Machine-learning estimates, not calculations

crystal	theory	interface separation energy [J/m^2]
hexagonal NbB2(10-11) with a trigonal Ta2N(0001) overlayer	ML-predicted r2SCAN+rVV10	5.2
cubic ScRh3(111) with a hexagonal SrAg5(0001) overlayer	ML-predicted r2SCAN+rVV10	2.8